Estimates for ideal, clean interfaces

## P6_3/mmc ScAl3C3(0001)/P-4m2 AlInAs2(112) [zincblende (110)]
ML-predicted r2SCAN+rVV10 results
work of separation: 1.9 J/m²